Estimated by a model fitted to DFT

Pm-3m TmIn3(110) on Fm-3m LuN(100) by ML-estimated r2SCAN+rVV10 (remark: this method failed a lab check: work of separation) → work of separation 1.22 J/m²